Estimated by a model fitted to DFT

{"formula": "HfO2", "sg": "Pca2_1, #29", "case": "Zr–Li defect pair (Zr_Hf–Li_i)", "xc": "ML-HSE06", "E_b (> 0 is attractive) for Zr_Hf⁰ + Li_i⁺ → (Zr_Hf–Li_i)⁺ [eV]": 0.02}